Sr3Hf2SiMo2 (Amm2)
functional: ML-r²SCAN
bulk modulus: 41.2 GPa

interface between SrVO$_3$ and H-terminated diamond(111)
functional: ML-r²SCAN with HSE06 band edges
remark: this method failed a lab check
electron barrier: 4.21 eV

Sr3Sc2MoO9 (P-3m1)
functional: ML-r²SCAN
hole mass: 1.86 m_e

amorphous tantalum niobium zirconium oxide (Ta$_{0.67}$Nb$_{0.19}$Zr$_{0.14}$O$_{2.43}$)
functional: ML-r²SCAN+rVV10
remark: a learned potential made the glass
Young's modulus: 91 GPa